{"compound": "amorphous 40.5MgO·15.6Y2O3·22CaO·22SiO2", "method": "ML-r2SCAN+rVV10", "remark": "a learned potential made the glass", "ΔE_form [eV atom⁻¹]": -3.30}
{"compound": "amorphous Ni29Si15O48H8 (mass density 2.307 g cm⁻³)", "method": "ML-r2SCAN+rVV10", "remark": "a learned potential made the glass", "ΔE_form [eV atom⁻¹]": -1.66}
{"compound": "amorphous 58GeO2·42TiO2", "method": "ML-r2SCAN+rVV10", "remark": "a learned potential made the glass", "ΔE_form [eV atom⁻¹]": -2.36}
{"compound": "amorphous Sn42In36Zn22 oxide", "method": "ML-r2SCAN+rVV10", "remark": "a learned potential made the glass", "ΔE_form [eV atom⁻¹]": -1.73}